| Crystal | Functional | Valence-band edge of the film above that of the substrate [eV] |
|---|---|---|
| BaSrTi<sub>2</sub>O<sub>6</sub>(100) (I4mm) [perovskite (110)] grown on SrMg<sub>2</sub>Sb<sub>2</sub>(0001) (P-3m1) | ML-r²SCAN+rVV10 with HSE06 band edges | -3.3 |